All results below come from a machine-learned surrogate that estimates what the named method would give; none is a calculation or measurement. Some random noise has been added.

Here the segregation energy (negative when the best interface site is more stable than a site inside the semiconductor) for an extra chromium atom between lattice sites in the interfacial region of FeB4/SiGe(001) (remark: an idealized interface) is given by ML-predicted DFT-r2SCAN as -1.89 eV.
System: a defect pair of Fe in an interstitial position and Ti in an interstitial position in rutile O₂Sn (P4₂/mnm); functional: ML-predicted DFT-HSE06; association energy (neutral defects, isolated defects minus complex): -0.3 eV.
As for the IrSi (MnP type)/Si(110) heterointerface hosting one iron atom in an interstitial position (remark: an idealized interface), the interfacial segregation energy (energy at the preferred interface site, taking the semiconductor interior as zero) with ML-predicted DFT-r2SCAN comes out at about -1.9 eV.
The value we adopt for the ML-predicted DFT-r2SCAN work of separation (relaxed separated slabs minus the joined interface, per unit area, with the impurity on its preferred side) of an overlayer of V(110) on LiTaO3(10-10) with aluminum at 0.59 monolayer coverage at the buried interface (remark: not checked against measurements) is 1.25 J m-2.
The binding energy (neutral defects, > 0 is attractive) that ML-predicted DFT-HSE06 assigns to a platinum–hydrogen defect pair (Ptᵢ–Hᵢ) in β-Si₃N₄ is about 2.1 eV.
The sequential binding energy (energy with which the preformed neutral cluster holds one further neutral interstitial) obtained with ML-predicted DFT-HSE06 for a vacant site bordered by four C in substitutional positions in diamond cubic Si (Fd-3m) with the Cl_i defect attached is 3.65 eV.
